{"formula": "Fm-3m LaSe(100) on F-43m AlSb(110)", "xc": "ML-r2SCAN+rVV10 with HSE06 band edges", "remark": "this method failed a lab check", "barrier height Φ_Bn [eV]": 1.0}
{"formula": "amorphous SiO2/HfO2 with an oxide layer of 75% Ti and 25% V", "xc": "ML-DFT (r2SCAN)", "remark": "a learned potential made the glass; this method failed a lab check; the HfO2 is largely crystalline", "V_th shift [V]": -0.17}
{"formula": "luzonite Cu3AsS4", "case": "point defect N_{S}", "xc": "ML-r2SCAN with HSE06 band edges", "remark": "further charges may be stable", "(0/-) defect level above the top of the valence band [eV]": 0.0}
{"formula": "LaAlTeO6", "sg": "R3m", "case": "at 300 K", "xc": "ML-DFT (r2SCAN)", "lattice thermal conductivity κ_l in the absence of isotopic disorder [W/(m·K)]": 8}
{"formula": "a-SiO2/a-HfO2 interface with Al–P oxide interlayer (cation ratio 75:25)", "xc": "ML-DFT (r2SCAN)", "remark": "a learned potential made the glass; this method failed a lab check; the HfO2 is largely crystalline", "V_th shift [V]": 0.06}
{"formula": "MgCd3Se4", "sg": "P-43m", "case": "(110) surface", "xc": "ML-r2SCAN+rVV10", "E_surf [J m⁻²]": 0.5}
{"formula": "VAl2Ge", "sg": "Pmma", "xc": "ML-DFT (r2SCAN)", "predicted band gap [eV]": 0.0}
{"formula": "cubic YZn(110)/cubic Y2Ti2O7(110)", "xc": "ML-r2SCAN+rVV10", "remark": "this method failed a lab check", "W_sep [J m⁻²]": 1.6}
{"formula": "stannite Ag2ZnSnS4(103) on top of rhombohedral Ga2O3(10-11)", "xc": "ML-r2SCAN+rVV10 with HSE06 band edges", "valence band offset of Ag2ZnSnS4 with respect to Ga2O3 [eV]": 2.9}
{"formula": "Ti5Sn3/3C-SiC(001) interface", "xc": "ML-r2SCAN with HSE06 band edges", "remark": "this method failed a lab check", "barrier height Φ_Bn [eV]": 0.3}
{"formula": "boron nitride", "sg": "P63/mmc", "case": "point defect In_{B}", "xc": "an ML model of the study of a defect (r2SCAN+rVV10, against HSE06's band edges)", "remark": "further charges may be stable", "defect formation energy for a midgap Fermi level, minimized over the allowed atomic chemical potentials [eV]": 5.5}
{"formula": "amorphous Fe87Zr5Si8 alloy (at.%)", "xc": "ML-DFT (r2SCAN)", "remark": "a learned potential made the glass", "formation energy [eV/atom]": 0.0}